Estimates, from a fitted model

# ML-estimated Debye characteristic temperature [K]; ML-estimated highest optical phonon frequency [THz]; ML-estimated formation enthalpy [eV/atom]; ML-estimated volume per atom [Å³]; ML-estimated thermal conductivity [W m⁻¹ K⁻¹]
Au$_{4}$ZnLu, 191 5.55 -0.51 17.77 29
Pt$_{4}$CaSi$_{12}$, 290 12.6 -0.43 16.30 11
LuGa2.4H0.6, 288 19.1 -0.47 16.44 25
Ag$_{2}$BaSi$_{2}$, 295 10.2 -0.30 21.5 38
Cu2ZnGe0.95Si0.05Se4, 268 9.74 -0.45 21.7 2.8
Lu2Te3, 184 4.66 -1.47 32.6 1.9
BiIrHf, 231 5.18 -0.77 21.2 4.9
Au$_{0.88}$Ru$_{0.12}$, 159 5.02 0.14 16.55 28
Ir$_{0.9}$Re$_{0.1}$, 408 6.00 -0.07 14.17 90
CGeS3, 196 31.7 -0.07 23.8 3.2
YNGe, 388 18.5 -1.20 16.67 19
Ni0.85V2Se3.96Te0.04, 273 9.02 -0.76 17.87 2.3
Sm0.3Y0.7Fe10V2, 399 10.2 -0.07 13.33 9
B$_{3}$Re$_{2}$Ga$_{3}$, 426 20.7 -0.23 11.67 19
Ir2In3, 245 5.95 -0.25 18.95 22
Li$_{0.08}$Zn$_{0.0505}$Co$_{0.9595}$O$_{2}$, 417 23.8 -1.12 10.94 7.0
MnAlLi2, 386 11.9 -0.12 15.80 15
CaSi2.93In0.07, 485 12.8 -0.28 19.37 15
Zr2Cr2.94Ge1.06 (P63/mmc), 416 9.17 -0.36 15.81 6.0
Sr3SbAs, 229 5.08 -1.20 34.5 1.2
Mn$_{2.15}$Si$_{0.51}$B$_{2}$Ir$_{4.49}$, 340 17.3 -0.40 12.14 11
CoMnBr$_{2}$Cl$_{2}$, 168 10.1 -1.12 25.0 1.6
CaBaAs$_{2}$, 239 7.39 -1.19 30.7 1.5
SrTl$_{0.74}$Ga$_{0.26}$Ge, 200 6.50 -0.48 27.3 4.1
Ga$_{2}$Ni$_{2}$YC, 357 18.1 -0.53 14.00 19
K$_{3}$ZrO$_{6}$, 319 26.2 -1.96 16.39 1.4
Ir$_{0.0625}$Fe$_{1.1875}$Ge, 395 9.57 -0.13 13.17 3.6
Bi$_{2}$PtHg, 139 4.27 -0.18 24.8 11
MgSrSi$_{3}$, 386 12.7 -0.30 21.9 3.5
Ca2.71Ni11.29P7, 428 12.0 -0.77 13.31 18
La3Pt4In4, 205 5.04 -0.91 22.8 13
GeITi, 209 9.18 -0.66 24.1 2.3